At the ML-r²SCAN level, CaAgAs in #216 shows a permittivity at 633 nm (ε1) of 14.

According to ML-r²SCAN, Ca2PtCu2 in Immm has a permittivity at 633 nm (ε1) of -3.

According to ML-r²SCAN, Y2NiPdGa4 in #38 has a permittivity at 633 nm (ε1) of -1.

At the ML-r²SCAN level, Zr4In9Fe3Sn2 in #155 shows a permittivity at 633 nm (ε1) of 4.

At the ML-r²SCAN level, Zr8Mn2In3Cu5Sn3 in #194 shows a permittivity at 633 nm (ε1) of 2.

According to ML-r²SCAN+U, Sr4Nb3MoO12 in #229 has a permittivity at 633 nm (ε1) of 2.

According to ML-r²SCAN, La2Pd2GeP in P-6m2 has a permittivity at 633 nm (ε1) of 1.

According to ML-r²SCAN, Sr2LaGe6 in #191 has a permittivity at 633 nm (ε1) of -5.